# A fitted model's guesses for materials that may not exist (not calculations)

Task: estimate the ML-r2SCAN result for the diamond(001)–Eu interface.
Answer: interfacial energy γ 3.0 J/m²

Task: estimate the ML-r2SCAN+rVV10 result for CuAu(101) on an AlN(11−20) substrate (remark: this method failed a lab check).
Answer: work of interfacial separation per unit area 1.6 J/m²

Q: What does ML-r2SCAN+rVV10 give for AsGeTe in bilayer form (remark: this method failed a lab check)?
A: The separation work is 0.30 J/m².

Task: estimate the ML-r2SCAN with HSE06 band edges result for the point defect Mg_Ga in hexagonal Ga2CuAgO4 [P-6m2] (in the growth that favours it most) (remark: further charges may be stable).
Answer: midgap formation energy 0.1 eV